Surrogate-model predictions

| formula | functional | remark | interfacial work of separation [J/m^2] |
|---|---|---|---|
| delafossite PtCoO2 (01-12)/CsCl-type YbIn (110) junction | estimated r2SCAN+rVV10 | - | 2.5 |
| Fm-3m Pb(110) on P2/c ScNbO4(010) | estimated r2SCAN+rVV10 | this method failed a lab check: work of separation | 0.4 |
| 1T-PtTe2 (0001)/trigonal SrSb2O6 (11-20) junction | estimated r2SCAN+rVV10 | this method failed a lab check: work of separation | 0.4 |
| L12 Ni3Si (110)/cubic ScPt3 (111) junction | estimated r2SCAN+rVV10 | - | 4.1 |
| V (110)–4H-type SiC (10−10) interface | estimated r2SCAN+rVV10 | this method failed its lab check | 4.5 |
| hexagonal Mg (10-10)/rhombohedral KLaS2 (10-14) junction | estimated r2SCAN+rVV10 | this method failed a lab check: work of separation | 0.5 |
| WC-type ZrTe (11-20)/δ-Ni2Si (001) junction | estimated r2SCAN+rVV10 | - | 2.5 |
| rhombohedral PdCoO2 (0001)/trigonal AlPO4 (0001) junction | estimated r2SCAN+rVV10 | this method failed a lab check: work of separation | 2.4 |
| CsCl-type ThTe (110)/cubic Mg3NF3 (100) junction | estimated r2SCAN+rVV10 | this method failed a lab check: work of separation | 0.7 |
| bcc W (100)/cubic SrS (100) junction | estimated r2SCAN+rVV10 | this method failed a lab check: work of separation | 1.3 |
| Pm-3n Mo3Ga(110) on Pnma Co2Si(001) | estimated r2SCAN+rVV10 | - | 4.9 |
| I4/mmm SrGa4(101) on P-6m2 MoC(10-10) | estimated r2SCAN+rVV10 | - | 2.7 |
| hexagonal ScTe (10-11)/cubic TiN (100) junction | estimated r2SCAN+rVV10 | - | 1.1 |
| hexagonal Ta2AlC (0001)/orthorhombic RuSb2 (010) junction | estimated r2SCAN+rVV10 | this method failed a lab check: work of separation | 3 |
| P63/mmc V2AlC(0001) on P42/mnm MgF2(100) | estimated r2SCAN+rVV10 | this method failed a lab check: work of separation | 0.8 |
| I-42d CdSnP2(110) on R-3m KYS2(10-14) | estimated r2SCAN+rVV10 | - | 0.6 |